Machine-learning estimates, not calculations

Compound	Space group	System	Functional	Result
cubic BN	-	interstitially diffusing Cu with charge 0	ML-estimated r2SCAN	migration barrier 0.63 eV
ZnS	-	interstitially diffusing Ti with charge +2, zinc-blende	ML-predicted HSE06	long-range migration barrier 1.3 eV
WS2	-	-1 state of Cl in interstitial configuration, bulk 2H	estimated HSE06	kinetic barrier to long-range diffusion 1.01 eV
3C-SiC	-	diffusing Ta interstitials in charge state +2	ML-predicted r2SCAN	kinetic barrier to long-range diffusion 1.82 eV
crystalline InGaZnO4, with Ga and Zn ordered in rows	-	Ca_int^+2	estimated r2SCAN	long-range migration barrier 1.19 eV
cubic GaP	F-43m	interstitial vanadium diffusion, zinc-blende, q = 0	surrogate hybrid DFT (HSE06)	migration barrier 1.18 eV
Al2O3	C2/m	Br_O–V_O complex [+3], θ-phase	ML-HSE06	diffusion barrier 2.39 eV
bixbyite Y2O3	-	Na interstitial [+1]	estimated r2SCAN	migration barrier 1.35 eV
ZrO2	P42/nmc	-2 state of C(O) diffusing via V(O), tetragonal	ML-estimated r2SCAN	kinetic barrier to long-range diffusion 2.69 eV
HfSiO4	I41/amd	-1 state of diffusing Bi interstitials, zircon-type	ML-predicted r2SCAN	activation energy for migration 0.5 eV
TiO2	P42/mnm	+1 state of P_i, rutile	ML-predicted r2SCAN	migration barrier 0.94 eV
Si2N2O	Cmc21	Fe_i, q = +1, orthorhombic	surrogate r2SCAN	migration enthalpy 0.47 eV
germanium	-	vacancy-assisted Sn on Ge sites (with V_Ge) in charge state 0	ML-r2SCAN	migration barrier 0.99 eV
rhombohedral LiTaO3	-	interstitial Si atoms in charge state +2	ML-predicted r2SCAN	rate-limiting migration barrier 1.72 eV
GeO2	P42/mnm	interstitially diffusing Sb in the +1 charge state, rutile	ML-estimated r2SCAN	migration energy 0.87 eV
SnO	-	+3 state of Pd_i, tetragonal	surrogate HSE06	migration barrier 0.89 eV